# Learned estimates of DFT results for known or invented materials (not calculations)

CoHfGe (Pnma) was studied in ML-DFT (r2SCAN), where its resistivity–mean free path product along the best axis equals 25.3 ×10⁻¹⁶ Ω m².